Compound & Space group & System & Method & Lattice thermal conductivity κ$_{pure}$ of isotopically pure material [W/m-K] \\
\hline
monoclinic IrBrSi & P2$_1$/c, #14 & at a temperature of 300 K & ML-r2SCAN & 10.5 \\
trigonal PuCaNaCl$_6$ & P-31c, #163 & at a temperature of 300 K & ML-r2SCAN+U & 0.98 \\